Approximate values: calculated results with some random noise added.

Next is the complex formed by Sn substituting for Ga and Sn substituting for In in InGaZnO4 (P2/m, monoclinic, an ordered alloy), where approximate HSE puts the pair binding energy (EF at midgap, positive means attraction) at about -0.46 eV.
The approximate HSE value of the pair binding energy (EF at midgap, positive means attraction) for the complex formed by Hf substituting for Al and Si substituting for Al in theta-Al2O3 is -0.34 eV.
Note on Te on As's site next to a vacancy of Ga in zinc-blende GaAs (F-43m) (remark: v_Ga can rearrange into a lower defect): pair binding energy (neutral defects, positive means attraction) with approximate HSE is 1.89 eV.
For a system consisting of ZnSiO3(110) covered by hexagonal CdS(11-20), the approximate r2SCAN+rVV10 with HSE06 band edges barrier height for electrons going from ZnSiO3 to CdS is about -1.5 eV.
When the complex formed by C substituting for O and Ta substituting for Hf in monoclinic HfO2 is treated with approximate r²SCAN, the lowest calculated energy vs. the NN pair (charge -1, separation 4.45 Å) is about 0.92 eV.
[approximate HSE] The migration energy in the (0 0 1) plane for Sn migration by the vacancy mechanism in La2O3 (P-3m1, hexagonal, on La's site, paired with a vacancy of La, charge -2) is 1.40 eV.
We consider the F–vacancy pair moving on the O sublattice in rhombohedral LiTaO3 (R3c, rhombohedral, q=+3) (remark: The guest and the vacancy have formal charges of one sign, so they may repel, and be kept together only by the definition), for which the approximate HSE highest solute-jump saddle-point energy Esp is about 0.98 eV.
For the Si0.5Ge0.5-on-Si(111) heterojunction (remark: the alloy is an ordered stand-in), the barrier height for holes going from Si0.5Ge0.5 to Si at the approximate r²SCAN level of theory is 0.6 eV.
We consider Si substituting for Hf in HfZrO4 (Pc, monoclinic, an ordered alloy), for which the approximate PBE0 trap level Et − Ev (0/−1) is 5.00 eV.
The short answer is that the approximate HSE pair binding energy (neutral defects, positive means attraction) for the complex formed by O substituting for As and an interstitial H atom in zinc blende AlAs is 2.78 eV.
Based on approximate r2SCAN+rVV10 with HSE06 band edges, the barrier height for electrons going from In2Se3-oct to MoSe2 for the MoSe2/In2Se3-oct vdW heterojunction is estimated at 1.2 eV.
According to approximate r²SCAN, the diffusion barrier in the (0 1 0) plane (upper limit) for diffusion of interstitial Ca in ordered ferroelectric HfZrO4 (Pc, monoclinic, q=+2) (remark: r2SCAN's barrier changed by +0.34 eV from the smaller supercell to the larger, so it may not be converged in the cell's size) equals about 2.47 eV.
